Surrogate-model predictions for possibly hypothetical materials.

With ML-r2SCAN+rVV10, we obtain for Ca4Sb2S [No. 122] a Debye temperature from the mean phonon frequency of 280 K.

Calculations on LiGeBO4 [No. 82] with ML-DFT (r2SCAN) yield a Debye temperature from the mean phonon frequency of 1011 K.